Estimates for ideal, clean interfaces

According to ML-r²SCAN+rVV10, a cubic iron (100)/orthorhombic zinc monoarsenide (001) junction (remark: this method failed a lab check: work of separation) has a work of separation of 2.3 J/m². At the ML-r²SCAN+rVV10 level, a tetragonal tin monoxide (001)/cubic manganese(II) oxide (100) junction shows a work of separation of 0.5 J/m².